# Estimates from a network trained on simulations for known or invented materials (not calculations)

amorphous Zn58Ga29Zr13 oxide
functional: ML-r2SCAN
remark: a learned potential made the glass
static dielectric constant: 14.1

amorphous Sb38Ga19Se43
functional: ML-r2SCAN
remark: a learned potential made the glass
static dielectric constant: 25.6

amorphous Al63Hf37 oxynitride with 76% N
functional: ML-r2SCAN
remark: a learned potential made the glass
static dielectric constant: 15.7

non-crystalline In0.49Ga0.33W0.18O1.77
functional: ML-r2SCAN
remark: a learned potential made the glass
static dielectric constant: 14.4

amorphous Si96Cu4 oxynitride with 72% N
functional: ML-r2SCAN
remark: a learned potential made the glass
static dielectric constant: 7.6

non-crystalline Zn0.35Al0.32In0.2Si0.13O1.39
functional: ML-r2SCAN
remark: a learned potential made the glass
static dielectric constant: 10.5

non-crystalline Hf0.61Ca0.39O1.61
functional: ML-r2SCAN
remark: a learned potential made the glass
static dielectric constant: 16.4

amorphous Ge23S39Se22Te16
functional: ML-r2SCAN
remark: a learned potential made the glass
static dielectric constant: 8.5

amorphous 41.5Nb2O5-33P2O5-14.2Ta2O5-11.3SrO (mol%)
functional: ML-r2SCAN
remark: a learned potential made the glass
static dielectric constant: 14.2

non-crystalline Si0.36Se0.36Sb0.19Ge0.09
functional: ML-r2SCAN
remark: a learned potential made the glass
static dielectric constant: 13.5

non-crystalline Se0.58Sn0.42
functional: ML-r2SCAN
remark: a learned potential made the glass
static dielectric constant: 28.8

amorphous N39In26B17H18 at 1.827 g/cm³
functional: ML-r2SCAN
remark: a learned potential made the glass
static dielectric constant: 11.8

non-crystalline Ge0.53Ga0.37Sn0.1O1.81
functional: ML-r2SCAN
remark: a learned potential made the glass
static dielectric constant: 9.2

non-crystalline Y0.78Ta0.12Zn0.1O1.57
functional: ML-r2SCAN
remark: a learned potential made the glass
static dielectric constant: 19.3

amorphous Al40P38Si13B9 oxide
functional: ML-r2SCAN
remark: a learned potential made the glass
static dielectric constant: 4.71

amorphous Ta61Ni39 oxide
functional: ML-r2SCAN
remark: a learned potential made the glass
static dielectric constant: 17.1

amorphous Si80Sr11La9 oxynitride with 63% N
functional: ML-r2SCAN
remark: a learned potential made the glass
static dielectric constant: 10.1

amorphous Si71Mo18Y11 oxide
functional: ML-r2SCAN
remark: a learned potential made the glass
static dielectric constant: 6.03

amorphous 66.2HfO2-20La2O3-5Bi2O3-8.8SiO2 (mol%)
functional: ML-r2SCAN
remark: a learned potential made the glass
static dielectric constant: 20.8

amorphous Zr59W28Te7Hf6 oxide
functional: ML-r2SCAN
remark: a learned potential made the glass
static dielectric constant: 17.6

amorphous Ta73La20Al7 oxide
functional: ML-r2SCAN
remark: a learned potential made the glass
static dielectric constant: 18.7

non-crystalline Si0.45Zn0.23W0.17Sn0.15O1.94
functional: ML-r2SCAN
remark: a learned potential made the glass
static dielectric constant: 7.6

amorphous Hf62Ni38 oxide
functional: ML-r2SCAN
remark: a learned potential made the glass
static dielectric constant: 18.1

non-crystalline aluminum silicon yttrium oxynitride (Si/(Al+Si+Y) = 0.16, Y/(Al+Si+Y) = 0.13, N/(N+O) = 0.12)
functional: ML-r2SCAN
remark: a learned potential made the glass
static dielectric constant: 9.5